Neural-network predictions for real and hypothetical materials (not simulated directly)

ML-r2SCAN shifted to the HSE06 gap predicts that barium chlorapatite (Ba<sub>5</sub>(PO<sub>4</sub>)<sub>3</sub>Cl) has a refractive index at 589 nm (E ⊥ c) of 1.72.

ML-r2SCAN+rVV10 shifted to the HSE06 gap gives K2Li2SeO (P4mm) a refractive index at 589 nm (E ⊥ c) of 1.93.

ML-r2SCAN shifted to the HSE06 gap + SOC predicts that AsH<sub>4</sub>SrCl<sub>3</sub> (R3) has a refractive index at 589 nm (E ⊥ c) of 1.74.

ML-r2SCAN shifted to the HSE06 gap gives YAuO<sub>3</sub> (P6<sub>3</sub>/mmc) a refractive index at 589 nm (E ⊥ c) of 2.25.

ML-r2SCAN shifted to the HSE06 gap gives Ba<sub>2</sub>SrLa<sub>6</sub>Mn<sub>3</sub>S<sub>15</sub> (I4/mcm) a refractive index at 589 nm (E ⊥ c) of 2.65.

ML-r2SCAN shifted to the HSE06 gap gives CaMgMo<sub>2</sub>N<sub>4</sub> (P-3m1) a refractive index at 589 nm (E ⊥ c) of 4.48.

ML-r2SCAN+U shifted to the HSE06 gap predicts that PbZnCdF<sub>6</sub> (P4<sub>2</sub>nm) has a refractive index at 589 nm (E ⊥ c) of 1.64.

ML-r2SCAN+rVV10 shifted to the HSE06 gap gives Tl2ZrBr6 (R-3) a refractive index at 589 nm (E ⊥ c) of 2.27.